Formula & Method & Remark & Electron barrier [eV] \\
\hline
Fe(100) on top of CdAs$_{2}$O$_{6}$(10$\bar{1}$2) & ML-r2SCAN+rVV10 with HSE06 band edges & this method failed a lab check & 0.34 \\
Mg(10$\bar{1}$0) on top of K$_{2}$MgH$_{4}$(001) & ML-r2SCAN+rVV10 with HSE06 band edges & this method failed a lab check & 1.69 \\
YSb(100) on top of RhF$_{3}$(0001) & ML-r2SCAN+rVV10 with HSE06 band edges & this method failed a lab check & 0.95 \\
VP(10$\bar{1}$0) on top of NdOBr(001) & ML-r2SCAN+rVV10 with HSE06 band edges & this method failed a lab check; 4f levels left out & 2.58 \\